# Surrogate-model predictions for real and hypothetical materials (not simulated directly)

Q: What does ML-r2SCAN+rVV10 give for Cs14O3Te2 [R-3m]?
A: The formation energy is -0.97 eV per atom.

Task: estimate the ML-r²SCAN result for SrPdGa11 [C2/m, No. 12].
Answer: formation energy -0.15 eV per atom

Task: estimate the ML-r²SCAN result for Tl2BiScO4 [P-1].
Answer: formation energy -1.84 eV per atom

Q: What does ML-r²SCAN give for TlSiSnN2 [I4/mmm, No. 139]?
A: The formation energy is -0.28 eV per atom.

Task: estimate the ML-r²SCAN result for Ba8AlRh7F40 [P-1, No. 2].
Answer: formation energy -3.01 eV per atom

Task: estimate the ML-r2SCAN+rVV10 result for rubidium silicide [C2/c, No. 15].
Answer: formation energy -0.15 eV per atom

Q: What does ML-r²SCAN give for Ti9Mo3Al4 [Pmm2, No. 25]?
A: The formation energy is -0.27 eV per atom.

Task: estimate the ML-r2SCAN+rVV10 result for Zr5Co2Au [I4/mcm, No. 140].
Answer: formation energy -0.26 eV per atom